Provenance: each value below was estimated by a machine-learned model emulating the named method, and none was calculated or measured. Some random noise has been added.

The short answer is that the ML-r²SCAN+rVV10 relaxed separation work (lower of the values for leaving the impurity on the film or on the substrate) for Sc (0001) bonded to B-terminated ZrB$_{2}$ (0001) with an amount of Cl equivalent to 1 ML in between (remark: this method has passed no lab check, and failed one on pairs that react) is 0.20 J m⁻².
Next is the W (110)/MgO (110) boundary decorated with 1.3e15 Mg atoms per square centimetre (remark: this method failed a lab check: a work of adhesion's change between two substrates), where ML-r²SCAN+rVV10 puts the relaxed work of separation (impurity left on the energetically preferred surface) at 2.02 J m⁻².
Using ML-r²SCAN, we find that the relaxed interfacial work of separation for the Pt (111)-on-baddeleyite-structured ZrO$_{2}$ (001) interface carrying 12.1 atoms/nm² of Mg (remark: not checked against measurements) is 1.41 J m⁻².
In ML-r²SCAN, the relaxed work of separation associated with a film of Pt (001) on C54-structured TiSi$_{2}$ (001) with 13.6 atoms of H per square nanometre at the interface (remark: not checked against measurements) is 2.6 J m⁻².
Within ML-r²SCAN, the relaxed separation work for Cr (110) on TaN-terminated ε-TaN-structured TaN (11-21) with 2.9 F atoms per square nanometre between them (remark: not checked against measurements) comes to 2.53 J m⁻².
Density functional theory with ML-r²SCAN puts the relaxed separation energy per unit area for Ir (111) bonded to Pt-terminated PtCoO$_{2}$ (0001) with 8.3 S atoms per square nanometre in between (remark: not checked against measurements) at 2.27 J m⁻².
In this work, the relaxed interfacial work of separation for the In (101)/VC (001) boundary decorated with 4.1 N atoms per square nanometre (remark: this method has passed no lab check, and failed one on pairs that react) at the ML-r²SCAN+rVV10 level is 1.23 J m⁻².
Applied to a film of Ni (001) on LiF (110) with 7.5e14 Cr atoms per square centimetre at the interface (remark: not checked against measurements), ML-r²SCAN gives the relaxed interfacial work of separation as 1.04 J m⁻².
Going by ML-r²SCAN, the work of separation after relaxation for the Rh (111)/CaCO$_{3}$ (10-14) boundary decorated with 3.7e14 atoms/cm² of Ti (remark: not checked against measurements) should be about 0.9 J m⁻².
With ML-r²SCAN+rVV10, the relaxed work of separation for the interface between Al (111) and Ti-terminated Ti$_{5}$Si$_{3}$ (0001) containing 2.1 atoms of Si per square nanometre (remark: this method has passed no lab check, and failed one on pairs that react) is 2.32 J m⁻².
The work of separation (relaxed separated slabs minus the joined interface, per unit area, with the impurity on its preferred side) that ML-r²SCAN+rVV10 assigns to an interface holding O at a coverage of 1.29 ML between Sb (0001) and Ta$_{2}$O$_{5}$ (100) (remark: this method failed a lab check: a work of adhesion's change between two substrates) is 0.2 J m⁻².
In the ML-r²SCAN+rVV10 description of the interface between Al$_{3}$Sc (111) and 4H-structured SiC (11-20) containing 2.8 atoms of F per square nanometre (remark: this method failed its lab check), the relaxed adhesion energy (work per area to split the interface, minimized over which surface keeps the impurity) is 2.32 J m⁻².
